Machine-learning estimates, not calculations

Pbcn AlTaO4(010) on Pnma SrCaGe(100) | ML-estimated r2SCAN+rVV10 | work of separation 1.33 J m-2
MgO(100) on BaZnF4(010) | ML-estimated r2SCAN+rVV10 | work of separation 0.43 J m-2